Estimated by a model fitted to DFT

ML-predicted r²SCAN+rVV10 run on Co2MnAl(100) on an YSb(100) substrate finished: W_sep = 2.23 J m⁻²
ML-predicted r²SCAN+rVV10 run on Cu2SnTe3(010) on a SrN6(113) substrate (remark: this method failed a lab check: work of separation) finished: W_sep = 0.28 J m⁻²